ML estimates (not first-principles results)

With ML-r2SCAN with HSE06's shift, we obtain for amorphous Ga0.27Sb0.2Te0.53 (remark: a learned potential made the glass; this method failed a lab check) a predicted band gap energy by the Tauc method of 0.79 eV.
Calculations on I4/mcm Ta2B(101) on P63/mmc Lu(0001) with ML-r2SCAN+rVV10 (remark: this method failed a lab check) yield a work of separation (WoS) of 3.69 J/m2.
Calculations on La2Hf8B3C7 in P2/m with ML-r2SCAN yield a ΔEf of -0.82 eV/atom.
Calculations on Bi (0001) in contact with MgAl2O4 (001) with ML-r2SCAN+rVV10 (remark: this method failed a lab check) yield an interfacial cleavage energy of 0.31 J/m2.
Calculations on In0.1875Ga0.8125Sb/Al0.0625Ga0.9375As0.4375Sb0.5625 on GaAs0.4375Sb0.5625(001) with ML-HSE06 + spin-orbit coupling (remark: this method failed a lab check) yield a valence-band edge of In0.1875Ga0.8125Sb above that of Al0.0625Ga0.9375As0.4375Sb0.5625 of 0.50 eV.
With ML-HSE06, we obtain for Mg4Se3S in R-3m a clamped-ion dielectric permittivity ε(∞) of 5.58.
With ML-r2SCAN, we obtain for SnSi2O6 in C2 a clamped-ion dielectric permittivity ε(∞) of 2.58.
With ML-r2SCAN, we obtain for NbScSr2O6 in P2_1/c a CBM effective mass of 0.83 m0.
Calculations on a neutral vacancy on the P sublattice in WNi15Sc4P20 in P4/m (phosphorus chemical potential at its upper limit) with ML-r2SCAN yield a defect formation energy of 1.00 eV.
With ML-HSE06 on a learned potential's paths, we obtain for migration of the O vacancy in hafnium oxide (HfO2) in P2_1/m (ion charge: -2, path: the easiest) a barrier height for migration of 0.71 eV.
With ML-r2SCAN+rVV10, we obtain for the (01-18) surface of Bi10Zn2Y4Sr in R3m a surface energy per unit area of 0.66 J/m2.
With ML-r2SCAN+rVV10, we obtain for LiC6 in P6/mmm an incompressibility of 164 GPa.
Calculations on I41/amd TbPO4(100) on F-43m InP(111)B, fit 2 with ML-r2SCAN+rVV10 with HSE06 band edges (remark: 4f levels left out) yield a valence-band edge of TbPO4 above that of InP of -3.79 eV.
Calculations on GaAlCrN4 in Imma with ML-r2SCAN+U and HSE06 yield a static k value of 24.4.
Calculations on amorphous Ba0.82Li0.18O0.91 with ML-r2SCAN (remark: a learned potential made the glass) yield a DC dielectric constant of 17.8.
With an ML model of a dielectric-dependent hybrid + spin-orbit coupling, we obtain for a PbTiO3/K0.5Ag0.5TaO3 heterostructure on NdGaO3(001) (remark: this method failed a lab check) a valence-band edge of PbTiO3 above that of K0.5Ag0.5TaO3 of 0.87 eV.
Calculations on the hexagonal Ta2GaC (0001)/tetragonal SrO2 (001) interface, coincidence cell 2 with ML-r2SCAN+rVV10 (remark: this method failed a lab check) yield a work of separation (WoS) of 6.57 J/m2.
Calculations on terbium diselenide (TbSe2) in P2_1/c with ML-DD-r2SCANH with spin-orbit coupling (remark: 4f levels left out) yield a predicted energy gap of 0.60 eV.
Calculations on the (011) surface of AgCuCr2As2P2Se12 in P-1 with ML-r2SCAN+rVV10 yield an ionisation energy of 5.28 eV.
Calculations on the a-Al2O3–BiCa interface, with 4.5 interfacial O atoms per nm² with ML-r2SCAN (remark: a learned potential made the glass) yield a W_sep (unrelaxed) of 2.52 J/m2.
Calculations on CeLi2Cs2Se4 in Amm2 with ML-r2SCAN+rVV10 yield a modulus of rigidity of 15.2 GPa.
With ML-r2SCAN+rVV10, we obtain for Sb3Se7F in Cmmm a predicted energy gap of 0.00 eV.
Calculations on Mo on c-BN(110) with ML-r2SCAN yield a specific interface energy γi of 3.85 J/m2.
With ML-r2SCAN, we obtain for a solid solution of carbon in iridium at a temperature of 900 K a GB segregation free energy of -1.15 eV.
With ML-r2SCAN, we obtain for the (11-2) surface of PaLi4S4 in C2/m (from the bulk band edges) an ionisation energy of 3.91 eV.
Calculations on a vacancy on the O sublattice in La2OSeCl2 in R-3m with ML-r2SCAN with HSE06 band edges (remark: further charges may be stable) yield a charge-state transition level (+1/0) referenced to the VBM of 3.09 eV.
Calculations on WOCl6 in Cm with ML-r2SCAN+U+rVV10 yield a ΔEf of -0.95 eV/atom.
Calculations on RhY3Ca in Pm-3m with ML-r2SCAN yield a modulus of rigidity of 19.6 GPa.
With ML-HSE06, we obtain for Ga2CoLa2 in C2/m a predicted energy gap of 0.00 eV.
With ML-PBEsol, we obtain for InMg4O5 in I4/m a modulus of rigidity of 89 GPa.
Calculations on Bi2Sc7Ca7 in P2/m with ML-r2SCAN yield a predicted energy gap of 0.00 eV.
With ML-r2SCAN with HSE06's shift, we obtain for amorphous silicon barium zirconium oxynitride (Ba/(Si+Ba+Zr) = 0.39, Zr/(Si+Ba+Zr) = 0.13, N/(N+O) = 0.39) (remark: a learned potential made the glass; this method failed a lab check) a predicted band gap energy by the Tauc method of 3.75 eV.